Estimates, from a fitted model

# ML-estimated bandgap [electron-volts]; ML-estimated Debye temperature [K]; ML-estimated average atomic volume [Å³]; ML-estimated static dielectric constant ε_s
CdCs16Si2Te13: 2.29 102 47.0 7.7
In2TeO6: 3.28 460 12.03 11.9
Bi25FeTe39: 0.18 158 33.2 114
SrIBr (strontium bromoiodide): 5.54 156 35.2 8.9
Zn7SrSe5S3: 2.72 272 22.4 10.0
K2Sb2Au2Se6: 1.52 140 28.7 17.7
W2Hg2InKO8: 3.31 209 17.19 13.0
AgCs7P4Br20: 2.27 127 34.8 9.9
GeS0.92Se0.08: 1.56 268 20.9 20.2
RbEr2As0.9Fe0.1S7: 2.10 231 24.7 10.4
PdGeSe4: 1.19 185 23.7 13.5
Cs0.92Rb0.08Ag2BiS3: 1.65 154 26.6 23.0
Fe2AsS5: 1.02 316 19.44 12.3
Fe7Ga6C6: 0.63 493 11.06 25.0
GaSb0.99Bi0.01 (#216): 0.63 267 28.6 16.0
Rh2CsBr7: 1.47 128 30.0 6.5
CoNb3SrBa3O13: 2.34 413 13.71 33.4
MgNb1.96Sb0.04O6: 4.10 539 11.28 21.5
HgCd2S3: 1.71 193 25.1 11.1
Y5CsGeO9: 4.46 404 15.19 14.6
Mg2Sc2S5: 2.96 381 20.8 13.1
Ta2NaAsS10: 1.91 210 23.1 9.7
RbS3YbZn: 2.59 222 24.7 10.2
Tb0.96Eu0.04RhO3: 1.69 425 11.50 15.0
Ga2SrBa2As4: 0.84 238 27.9 19.3
Sm2CoGaO6: 2.23 468 11.16 18.3
Na6In2Ag2Se7: 2.13 195 26.1 9.3
WCuO3: 1.27 344 11.73 19.7
Ho6Cu3S10I: 2.10 256 22.2 13.8
CaMg0.16Mn1.84P2: 0.82 366 18.56 18.0
Ti2Cs5I13: 1.11 98.9 44.2 8.5
Si0.9Sn0.1: 0.88 500 21.2 12.8